Estimates for ideal, clean interfaces

* cubic Li(111)/orthorhombic NiSi(001) junction: ML-estimated r2SCAN+rVV10 work of separation 2.44 J/m²